Estimates, from a fitted model

Columns: ML-estimated band gap [electron-volts]; ML-estimated formation enthalpy [eV/atom]; ML-estimated modulus of rigidity [GPa]
S₅Tm₂Zr: 1.5 -2.12 46.3
indium gallium copper sulfide (In₁.₁₇Ga₀.₈₃CuS₃.₅): 1.8 -0.72 26.7
Mg2SiSe4: 3.0 -1.12 26.6
barium chromium silver sulfide (BaCrAgS₃): 1.2 -1.25 26.5
LiMgSb₀.₀₈Bi₀.₉₂: 0.37 -0.53 23.9
Mg₂CrSbS₆: 1.4 -0.97 25.7
zinc gallium tin oxide (Zn₃.₇₄GaSn₁.₂₆O₇): 3.1 -1.89 52
rubidium vanadium sulfide (RbVS₃): 1.3 -1.09 8.4